ML estimates for known or invented materials (not simulated directly):

With ML-HSE06 on a learned potential's paths, we obtain for oxygen vacancy migration in ordered Ge0.125Sn0.875O2 [Immm, no. 71] (ion charge: -2, path: the easiest) a migration barrier of 1.31 eV.
Calculations on oxygen vacancy migration in Sr5P3O10 [C2, no. 5] (ion charge: -2, path: the easiest) with ML-HSE06 on a learned potential's paths yield a migration barrier of 0.75 eV.
Calculations on sulfur vacancy migration in Nb3Ag3SeS7 [R3m, no. 160] (path: the easiest) with ML-r2SCAN+rVV10 on a learned potential's paths yield a migration barrier of 0.85 eV.
With ML-HSE06 on a learned potential's paths, we obtain for Mg migration by the vacancy mechanism in Mg8ZrTi7O24 [I4mm] (charge: 2, path: the easiest) a migration barrier of 1.38 eV.
Calculations on magnesium vacancy migration in MgAuSn [P63/mmc, no. 194] (path: the easiest) with ML-r2SCAN+rVV10 on a learned potential's paths yield a migration barrier of 0.99 eV.
With ML-r2SCAN on a learned potential's paths, we obtain for Mg migration by the vacancy mechanism in AgMg2InTe4 [P-42m] (charge: 1, path: the easiest) a migration barrier of 0.83 eV.
Calculations on lanthanum vacancy migration in BaLaNi2Ge4 [Amm2, no. 38] (path: the easiest) with ML-r2SCAN on a learned potential's paths yield a migration barrier of 2.72 eV.
With ML-r2SCAN on a learned potential's paths, we obtain for gold vacancy migration in BaAu2O2 [I41/amd, no. 141] (ion charge: 1, path: the easiest) a migration barrier of 0.61 eV.
With ML-r2SCAN on a learned potential's paths, we obtain for interstitial thallium diffusion in Tl2InTaS5 [Cc, no. 9] (ion charge: 1, path: the easiest) a migration barrier of 0.24 eV.
Calculations on platinum vacancy migration in SrPt2Al [P6222, no. 180] (path: the easiest) with ML-r2SCAN on a learned potential's paths yield a migration barrier of 1.49 eV.
Calculations on interstitial lanthanum diffusion in La2Ni3Ru [R-3m, no. 166] (path: the easiest) with ML-r2SCAN on a learned potential's paths yield a migration barrier of 0.49 eV.
Calculations on copper vacancy migration in CuSiP2 [I-42d, no. 122] (ion charge: 2, path: the easiest) with ML-HSE06 on a learned potential's paths yield a migration barrier of 0.89 eV.